Calculated results with some random noise added

1. m-HfO2, complex of lanthanum at a hafnium site and a W_Hf substitution: approximate HSE06 reaction energy gain for La_Hf(-1) + W_Hf(-1) → La_Hf–W_Hf(-2) -0.19 eV